formula & space group & system & method & remark & result \\
\hline
Rh3AlGa2 intermetallic & P4/mmm & - & ML-r2SCAN & - & compression modulus 214 GPa \\
Bi2GeS4 & R3m & (20-25) surface & ML-r²SCAN+rVV10 & - & specific surface energy 0.43 J/m² \\
interface between Cd(0001) and ZrSiO4(101) & - & - & ML-r²SCAN+rVV10 with HSE06 band edges & - & n-SBH 2.61 eV \\
IrSiB2 & P42/mmc & (1 1 2) surface plane & ML-r2SCAN & - & electron work function 4.86 eV \\
CoZnAl2 intermetallic & Fm-3m & (3 3 1) surface plane & ML-r2SCAN & - & electron work function 4.45 eV \\
Cr(110) on LiF(001) (rock salt structure) & - & - & ML-r²SCAN+rVV10 with HSE06 band edges & - & n-SBH 5.62 eV \\
film of rhombohedral SrCN2(01-12) on cubic GaN(110) & - & - & ML-r²SCAN+rVV10 & this method failed a lab check & work of separation 1.08 J/m² \\
LaYCu2O2S2 & P4mm & - & ML-r2SCAN & - & estimated VBM–CBM gap 1.93 eV \\
melt-quenched amorphous Ba25.7La14.6Ge4O55.7 & - & - & ML-r²SCAN+rVV10 & a learned potential made the glass & formation energy per atom (E_form) -3.09 eV/atom \\
Ca3Cu2Al7 intermetallic & R-3m & - & ML-r2SCAN & - & compression modulus 71 GPa \\
Ca2MgSe2S & Cmc21 & (1 0 0) surface plane & ML-r²SCAN+rVV10 & - & E_vac − E_VBM 5.48 eV \\
melt-quenched amorphous Sn19.5Al10.1In6.5O63.9 & - & - & ML-r²SCAN+rVV10 & a learned potential made the glass & density ρ 5.93 g cm⁻³ \\
lanthanum copper oxide LaCu3O6 & P-1 & - & ML-r²SCAN and HSE06 & - & ε_inf 6.34 \\
TiN(001) on PtCoO2(11−20) (delafossite structure) & - & - & ML-r²SCAN+rVV10 & this method failed a lab check & work of separation 2.42 J/m² \\
scandium palladium oxide Sc4Pd2O9 & P-3c1 & - & ML-r²SCAN+U & without LO-TO splitting & highest phonon wavenumber at q = 0 (without LO–TO splitting) 654 cm-1 \\
Ca2Zr3AgPRh3 & Pm & - & ML-r2SCAN & - & intrinsic resistivity at 300 K 64 uOhm cm \\
cesium lithium silver telluride Cs3Li2AgTe3 & P213 & - & ML-r2SCAN & - & G 8.3 GPa \\
platinum tin oxide Pt5SnO12 & C2/m & T/K = 300 & ML-r²SCAN+U+rVV10 & - & κL (isotopically pure) 76 W/m·K \\
Ge9H8CuN2O6 & Cc & - & ML-r²SCAN+rVV10 & - & hole effective mass 6.2 m_0 \\
Ca3Ta2Ni3Pt11 intermetallic & I41md & - & ML-r2SCAN & - & E_f -0.73 eV/atom \\
melt-quenched amorphous germanium-arsenic-tellurium (23 at.% Ge, 16 at.% As and 61 at.% Te) & - & - & ML-HSE06 & a learned potential made the glass & estimated band gap (tail states excluded) 1.30 eV \\
calcium titanium sulfide CaTi8S16 & P-3m1 & (01-12) surface plane & ML-r²SCAN+rVV10 & - & electron work function 5.25 eV \\
amorphous In70Hf22Zn8 oxide & - & - & ML-r2SCAN & a learned potential made the glass & total dielectric constant (electronic + ionic) 17.1 \\
junction between Ge0.46875Si0.53125 and Ge0.9375Si0.0625 (substrate: InAs(110)) & - & - & ML-HSE06 with spin–orbit coupling & this method failed a lab check & conduction band offset Ec(Si0.0625Ge0.9375) − Ec(Si0.53125Ge0.46875) -0.02 eV \\
calcium hafnium sulfide CaHf7S12 & C2 & - & ML-r2SCAN & - & G 43.9 GPa \\
Zn2SnO4 & Cmc21 & - & ML-r²SCAN0 & - & ε_inf 3.79 \\
V2BrClF4 & P21/m & T/K = 300 & ML-r²SCAN+U & - & κL (isotopically pure) 4.5 W/m·K \\
cubic ScSe(100) on an orthorhombic Ca2SnO4(010) substrate & - & - & ML-r²SCAN+rVV10 with HSE06 band edges & this method failed a lab check & n-SBH 0.41 eV \\
orthorhombic Y3GaO6(110)/monoclinic SrAl4O7(100) & - & - & ML-r²SCAN+rVV10 with HSE06 band edges & - & valence band offset Ev(Y3GaO6) − Ev(SrAl4O7) 0.36 eV \\
LaHf17Mg18Sc4N40 & P4/mmm & (1 0 4) surface plane & ML-r2SCAN & - & electron work function 3.74 eV \\
Cu & Im-3m & dilute Zr solute & ML-r2SCAN & - & solution energy relative to the elemental solute 0.82 eV \\
H22C18O5 & Imm2 & (0 1 0) surface plane, from the bulk band edges & ML-HSE06 & - & E_vac − E_VBM 5.68 eV \\